Output of a DFT surrogate for real and hypothetical materials (not calculations)

crystal, symmetry, system, functional, remark, result
HfN (100) (Fm-3m)/BeF2 (10-10) (P3121) contact, -, -, ML-r2SCAN+rVV10 with HSE06 band edges, this method failed a lab check, n-type SBH 2.7 eV
Sc2TiRh5B2 (scandium titanium rhodium boride), P4/mbm, "V_Rh^0 defect, in the rhodium-rich limit", ML-r2SCAN, -, defect formation enthalpy ΔHf 2.7 eV
junction between Ga0.875Al0.125Sb and InSb0.3125P0.6875 grown on GaSb(001), -, -, ML-HSE06 + spin-orbit coupling, this method failed a lab check, conduction-band offset (InP0.6875Sb0.3125 minus Al0.125Ga0.875Sb) -0.6 eV
Si (111) with a PtSb overlayer, -, -, ML-r2SCAN with HSE06 band edges, this method failed a lab check, n-type SBH 0.7 eV
In0.5625Al0.0625Ga0.375P/Ge0.96875Sn0.03125 on GaAs(110), -, -, ML-HSE06 + spin-orbit coupling, this method failed a lab check, valence-band offset (In0.5625Al0.0625Ga0.375P minus Ge0.96875Sn0.03125) -1.1 eV
AlBiO3 (aluminum bismuth oxide), R-3, "(10-14) facet, from the bulk band edges", ML-r2SCAN, -, ionization potential (IP) 6.1 eV
Na2S (111) (Fm-3m) on a Pd20Te7 (11-20) (R-3) substrate, -, -, ML-r2SCAN+rVV10, this method failed a lab check, ideal work of separation (W_sep) 0.9 J/m^2
amorphous antimony-tellurium (6 at.% Sb and 94 at.% Te), -, -, ML-r2SCAN+D3, a learned potential made the glass, per-atom formation energy 0.1 eV atom⁻¹
amorphous niobium-hydrogen (31 at.% Nb and 69 at.% H), -, -, ML-r2SCAN, a learned potential made the glass, mass per unit volume 6.1 g/cm^3
LaGa3SiNi2, P-3m1, -, ML-PBEsol, -, electron-phonon resistivity at 300 K 20 μΩ cm
amorphous Zn41Sn36As23 oxide, -, -, ML-r2SCAN, a learned potential made the glass, static k value 13
La5O4(SeO3)2I3, C2/m, -, ML-r2SCAN, -, hole effective mass 2.2 m_e
junction between Ga0.25Al0.75P and AlP grown on Al0.625Ga0.375P(001), -, -, ML-HSE06 + spin-orbit coupling, this method failed a lab check, valence-band offset (Al0.75Ga0.25P minus AlP) 0.2 eV
Y3Nb2C3F34, P-1, -, ML-r2SCAN, -, ε(0) 5.7
NaSc2AsS2, R3m, V_S defect, ML-HSE06, further charges may be stable, (0/-1) charge transition level above the VBM 1.3 eV
Sr3MgZr4(AsO4)8, Cm, -, ML-PBEsol, -, shear modulus 29 GPa